Machine-learning estimates, not calculations

We ran ML-estimated HSE on a C–O defect pair (C(i)–O(i)) in beta-Si3N4 and found that its binding energy (positive if they attract) (C_i(-2) + O_i(-2) → C_i–O_i(-4)) is -0.89 eV.
When a N–Si defect pair (N(C)–Si(C)) in cubic diamond (C) is calculated with ML-predicted HSE, the binding energy (positive if they attract) (N_C(-1) + Si_C(0) → N_C–Si_C(-1)) is 1.3 eV.